At the ML-r²SCAN+U level, triclinic AsMg₈NO₃₁V₁₅ (space group No. 1) shows an estimated band gap of 0.64 eV.

At the ML-HSE06 level, the F vacancy (V_F) in tetragonal AgFSrTe (space group No. 129) (remark: further charges may be stable) shows a transition level above valence band (+1/0) of 1.54 eV.

At the ML-r²SCAN with hybrid band edges level, the a-Te₀.₉Lu₀.₁O₁.₉₅–Si interface (remark: a learned potential made the glass; this method failed a lab check) shows an electron barrier of 0.63 eV.

According to ML-r²SCAN+rVV10 on a learned potential's paths, interstitial Sc (Scᵢ) diffusion in orthorhombic Ba₃Bi₃NiSc (space group No. 60) (ion charge: 3, path: the easiest) has a migration barrier of 0.83 eV.

At the ML-PBEsol with spin–orbit coupling level, monoclinic HfP₂ (space group No. 12) shows a phonon-limited resistivity at 300 K of 36.5 μΩ cm.

According to ML-r²SCAN+rVV10, orthorhombic CuS₃ScSr (space group No. 62) (remark: without LO-TO splitting) has a top optical phonon of 345 cm-1.

According to ML-r²SCAN+rVV10, CuZn(110) on MoSi2(110) (molybdenum disilicide structure) (remark: this method failed a lab check) has a work of separation of 2.97 J/m².

According to ML-r2SCAN, LiNi4C5 (space group I4/m) has a bulk modulus of 192 GPa.

At the ML-r²SCAN+rVV10 level, non-crystalline Lu₂O₃-Al₂O₃-HfO₂ (31.9 mol% HfO₂ and 27.7 mol% Al₂O₃, balance Lu₂O₃) (remark: a learned potential made the glass) shows a formation energy of -3.59 eV/atom.

At the ML-r²SCAN+rVV10 level, cubic FeGeW (space group No. 216) shows a static permittivity of 43.7.

According to ML-HSE06, non-crystalline Al₂O₃/Ta₂O₅-doped GeO₂ (8.9 mol% Al₂O₃ and 2.2 mol% Ta₂O₅) (remark: a learned potential made the glass) has an estimated gap with tail states of 4.76 eV.

According to ML-r²SCAN+rVV10, B2 TiRe(100)/TiSi₂(010) [Fddd] (remark: this method failed a lab check) has a work of separation of 5.35 J/m².

At the ML-r²SCAN+rVV10 level, non-crystalline Si₀.₅P₀.₃N₀.₂ (1.516 g/cm3) (remark: a learned potential made the glass) shows a formation energy of -0.04 eV/atom.

According to ML-HSE06 with spin–orbit coupling, the interface of Al₀.₁₈₇₅Ga₀.₈₁₂₅As₀.₉₃₇₅Sb₀.₀₆₂₅ with In₀.₀₆₂₅Ga₀.₉₃₇₅As, pseudomorphic on GaAs(001) (remark: this method failed a lab check) has a hole barrier from the first layer into the second of -0.02 eV.

At the ML-r2SCAN level, F in Al at 500 K shows a free energy of segregation to grain boundaries of -0.77 eV.

According to ML-HSE06, LiRaBS3 (space group P21/c) has an estimated band gap of 3.42 eV.